{"compound": "Hf4CN3", "space_group": "R-3m", "method": "ML-r2SCAN", "intraband plasma frequency [eV]": 7.30}